Learned estimates of DFT results for possibly hypothetical materials (not simulated directly).

When monoclinic C<sub>12</sub>H<sub>9</sub>IN<sub>2</sub>O<sub>4</sub>Li (Cc, no. 9) is calculated with ML-r²SCAN+rVV10 shifted to the HSE06 gap, the direct absorption coefficient at 589 nm is 0.1 per μm.
When triclinic Pb<sub>4</sub>BiMg<sub>4</sub>Se<sub>7</sub>O<sub>24</sub> (P-1, no. 2) is calculated with ML-r²SCAN+U, the m<sub>dh</sub>* is 6.7 mₑ.